These calculated values have been blurred a little, so none is exact.

Approximate HSE06 E_c − ε(2+/3+) for the silicon-silicon pair (Si(Y)–Si(Y)) in cubic yttrium(III) oxide: 4.81 eV.
For a system consisting of the carbon-magnesium pair (C(O)–Mg(Hf)) in ferroelectric orthorhombic hafnium dioxide, the approximate HSE06 E_c − ε(+/2+) is about 2.73 eV.
The entry for the zinc-zirconium pair (Zn(Al)–Zr(Al)) in corundum (aluminium oxide) (remark: Zn_Al–Zr_Al(-3) has rearranged away from the named sites; some electrons of Zn_Al–Zr_Al(-3) may be the host's own) records the approximate HSE06 E_c − ε(3−/−) as about -0.2 eV.
The short answer is that the approximate HSE06 E_c − ε(0/+) for the carbon-nitrogen pair (C(O)–N(O)) in alpha-quartz silicon dioxide (P3221, trigonal) is about 4.2 eV.
The predicted E_c − ε(2−/−) for the cadmium-zinc pair (Cd(Ga)–Zn(Ga)) in gallium(III) nitride, using approximate HSE06, is 2.02 eV.
Applied to Ga on Sn's site next to a vacancy of O in rutile SnO2 (P42/mnm) (remark: at or just beyond a band edge in HSE06), approximate HSE06 gives the E_c − ε(0/+) as -0.3 eV.
What does approximate HSE06 give for the E_c − ε(4+/5+) of N on O's site in InGaZnO4 (P2/m, an ordered alloy) (remark: N_O(+5) may not be converged; N_O(+4) may not be converged)? about 2.94 eV.
Within approximate HSE06, the E_c − ε(2−/0) for the sodium-yttrium pair (Na(Ca)–Y(Ca)) in cubic calcium fluoride (remark: the host may rearrange around Na_Ca–Y_Ca(-2)) comes to about 0.81 eV.
For the E_c − ε(2−/0) for the boron-fluorine pair (B(Ge)–F(i)) in germanium, the approximate HSE06 value is about 0.4 eV.
For the fluorine-titanium pair (F(O)–Ti(Hf)) in orthorhombic hafnium dioxide (Pca21, orthorhombic), approximate HSE06 gives the E_c − ε(−/0) as 0.97 eV.
If you need the E_c − ε(+/2+) for the boron-carbon pair (B(Ga)–C(Ga)) in gallium(III) nitride, approximate HSE06 gives about 2.56 eV.
In approximate HSE06, the E_c − ε(0/2+) associated with the sulfur-oxygen pair (S(O)–O(i)) in monoclinic gallia (remark: S_O–O_i(+2) has rearranged away from the named sites) is 1.68 eV.
